Compound	Symmetry	System	Functional	Result
rhombohedral Mg₂TeO	R3m	-	ML-r²SCAN+rVV10 and r²SCAN	maximum longitudinal g coefficient 89 mV m/N
orthorhombic NiMo₂WO₈	Cmmm	-	ML-r²SCAN+U	DOS effective mass md* of the conduction band 3 m₀
GdHo3S6	P21/m	at 300 K	ML-r2SCAN	c-axis phonon thermal conductivity kph 3.1 W m-1 K-1
tetragonal Lu₅Cu₂Te	I4/mcm	-	ML-r2SCAN	bulk modulus B 67 GPa
rhombohedral NbBrS	R3m	-	ML-r²SCAN+rVV10	C12 43 GPa
tetragonal Sr₂Pt₄AlGe₃	P4̄m2	-	ML-r2SCAN	C12 62 GPa
Zr3SeCl7	P3m1	-	ML-r²SCAN+rVV10 shifted to the HSE06 gap	ordinary refractive index at 589 nm 2.4
triclinic Hg(HF)₂(AsF₆)₂	P1̄	-	ML-r²SCAN+rVV10	DOS-weighted average phonon frequency ωav 459 cm^-1